Output of a DFT surrogate for real and hypothetical materials (not simulated directly):

Q: What does ML-r2SCAN+U+rVV10 give for Lu2V2Si3O12 (space group I41/acd, tetragonal)?
A: The estimated minimum direct band gap is 1.67 eV.

Q: What does ML-HSE give for ZnMn2SnO6 (space group R3, rhombohedral)?
A: The estimated minimum direct band gap is 1.72 eV.

Q: What does ML-HSE give for CsTlCaO3 (space group Cmcm)?
A: The estimated minimum direct band gap is 2.83 eV.

Q: What does ML-HSE give for NaBaBr3 (space group Pnma, orthorhombic)?
A: The estimated minimum direct band gap is 5.66 eV.

Q: What does ML-HSE give for Mg6Cd2S7Cl2 (space group C2/m, monoclinic)?
A: The estimated minimum direct band gap is 3.58 eV.

Q: What does ML-r2SCAN+U+rVV10 give for K2LiMoN6 (space group Fm-3m, cubic)?
A: The estimated minimum direct band gap is 0.58 eV.

Task: estimate the ML-HSE result for In2AsO4I (space group P-1, triclinic).
Answer: estimated minimum direct band gap 3.12 eV

Task: estimate the ML-HSE result for Sn8H12Bi2O6 (space group P-62c, hexagonal).
Answer: estimated minimum direct band gap 1.79 eV

Q: What does ML-r2SCAN+rVV10 give for Al4HgTe4S3 (space group P-3m1, trigonal)?
A: The estimated minimum direct band gap is 1.23 eV.

Q: What does ML-HSE give for C5H11KO8S (space group P21, monoclinic)?
A: The estimated minimum direct band gap is 7.27 eV.

Q: What does ML-r²SCAN give for CaSc2RuO6 (space group R-3m, rhombohedral)?
A: The estimated minimum direct band gap is 0.44 eV.

Q: What does ML-HSE give for Tl2Hg3S6 (space group C2/c, monoclinic)?
A: The estimated minimum direct band gap is 1.83 eV.

Task: estimate the ML-HSE result for SrPaCl6 (space group C2/c, monoclinic).
Answer: estimated minimum direct band gap 3.31 eV

Task: estimate the ML-r2SCAN+rVV10 result for CsKAg2Br4 (space group I-42m).
Answer: estimated minimum direct band gap 2.46 eV

Task: estimate the ML-HSE result for Cs2LiRuBr6 (space group C2/m).
Answer: estimated minimum direct band gap 1.97 eV

Q: What does ML-r²SCAN give for BaCd2Se3 (space group Cc, monoclinic)?
A: The estimated minimum direct band gap is 1.60 eV.

Task: estimate the ML-r2SCAN+rVV10 result for Ra9Sr3Sn4Te8S8 (space group Imm2, orthorhombic).
Answer: estimated minimum direct band gap 1.26 eV

Q: What does ML-r2SCAN+rVV10 give for Rb10O3Br4 (space group Cmc21, orthorhombic)?
A: The estimated minimum direct band gap is 1.08 eV.

Task: estimate the ML-HSE result for Fr2K4V4O13 (space group P-3m1).
Answer: estimated minimum direct band gap 5.07 eV

Q: What does ML-HSE give for Ba2NiF6 (space group P-3m1, trigonal)?
A: The estimated minimum direct band gap is 6.72 eV.

Q: What does ML-r2SCAN+rVV10 give for FeLaSe3 (space group P21/m, monoclinic)?
A: The estimated minimum direct band gap is 0.52 eV.

Q: What does ML-r²SCAN give for lithium orthovanadate (space group P21212, orthorhombic)?
A: The estimated minimum direct band gap is 4.33 eV.

Q: What does ML-r2SCAN+rVV10 give for Ra2CdIn4Sb2As4 (space group P1)?
A: The estimated minimum direct band gap is 0.35 eV.

Task: estimate the ML-HSE result for LiAc4La4Tl7S16 (space group P2/m, monoclinic).
Answer: estimated minimum direct band gap 2.61 eV

Task: estimate the ML-r2SCAN+U result for K2Cu(CO3)2 (space group P21, monoclinic).
Answer: estimated minimum direct band gap 2.06 eV

Task: estimate the ML-r²SCAN result for PbSr2OsO6(O2) (space group P2/m, monoclinic).
Answer: estimated minimum direct band gap 0.78 eV

Task: estimate the ML-HSE result for CuPdPtO4 (space group Imma, orthorhombic).
Answer: estimated minimum direct band gap 1.70 eV

Task: estimate the ML-HSE result for SrFeGa4O8 (space group Cm, monoclinic).
Answer: estimated minimum direct band gap 1.98 eV

Q: What does ML-HSE give for BaLa2BeS5 (space group I4/mcm, tetragonal)?
A: The estimated minimum direct band gap is 2.35 eV.

Task: estimate the ML-HSE result for Na3LiO2 (space group Ibam, orthorhombic).
Answer: estimated minimum direct band gap 4.04 eV

Q: What does ML-r2SCAN+rVV10 give for C22H20Br4O6 (space group P-1, triclinic)?
A: The estimated minimum direct band gap is 3.11 eV.

Q: What does ML-HSE give for SrSnSe3 (space group R-3, rhombohedral)?
A: The estimated minimum direct band gap is 1.75 eV.